Properties predicted by machine learning for real and hypothetical materials (not calculations)

With ML-r²SCAN, quasi-harmonic to first order, we obtain for Zr5P2Pd2Au3 (Im-3m) a r²SCAN orientation-averaged coefficient of linear thermal expansion at 300 K of 10.5 ×10⁻⁶ K⁻¹. With ML-r2SCAN meta-GGA, we obtain for Mg2AlTi9N12 (R3m) an average linear thermal expansion coefficient at 300 K of 7.5 ×10⁻⁶ K⁻¹.